Surrogate-model predictions

Compound, Space group, System, Theory, Migration energy [eV]
In2O3, Ia-3, "In-site W with an adjacent In vacancy in the -2 charge state, bixbyite", ML-estimated HSE06, 2.98